## amorphous La0.48Al0.29Hf0.23O0.66N0.64
ML-r2SCAN+rVV10 results
remark: a learned potential made the glass
E_form: -2.54 eV/atom

## amorphous Ta0.5Y0.34Si0.16O0.95N0.75
ML-r2SCAN+rVV10 results
remark: a learned potential made the glass
E_form: -2.49 eV/atom

## amorphous (HfO2)0.774(Ta2O5)0.075(ZrO2)0.151
ML-r2SCAN+rVV10 results
remark: a learned potential made the glass
E_form: -3.62 eV/atom

## amorphous SiO2–Y2O3 (91.9 mol% SiO2, 8.1 mol% Y2O3)
ML-r2SCAN+rVV10 results
remark: a learned potential made the glass
E_form: -3.08 eV/atom

## amorphous La85Si15 oxynitride with 42% N
ML-r2SCAN+rVV10 results
remark: a learned potential made the glass
E_form: -2.66 eV/atom

## amorphous (Al2O3)0.299(HfO2)0.455(GeO2)0.247
ML-r2SCAN+rVV10 results
remark: a learned potential made the glass
E_form: -3.10 eV/atom

## amorphous As3Sb62Te31Se4 (at.%)
ML-r2SCAN+rVV10 results
remark: a learned potential made the glass
E_form: 0.06 eV/atom

## amorphous Sb42Se41S17 (at.%)
ML-r2SCAN+rVV10 results
remark: a learned potential made the glass
E_form: -0.19 eV/atom

## amorphous Ge42Si40As18 (at.%)
ML-r2SCAN+rVV10 results
remark: a learned potential made the glass
E_form: 0.12 eV/atom

## amorphous (Ga2O3)0.212(ZnO)0.315(SnO2)0.315(SiO2)0.158
ML-r2SCAN+rVV10 results
remark: a learned potential made the glass
E_form: -1.97 eV/atom

## amorphous Nb2O5–Sc2O3–SiO2 (71.3 mol% Nb2O5, 13.9 mol% Sc2O3, 14.8 mol% SiO2)
ML-r2SCAN+rVV10 results
remark: a learned potential made the glass
E_form: -2.98 eV/atom

## amorphous B36Se64 (at.%)
ML-r2SCAN+rVV10 results
remark: a learned potential made the glass
E_form: -0.29 eV/atom